Estimates for ideal, clean interfaces

Formula & Functional & W_sep [J m⁻²] \\
\hline
rutile-type IrO2(110) on L12 TmIn3(110) & ML-predicted r2SCAN+rVV10 & 3.59 \\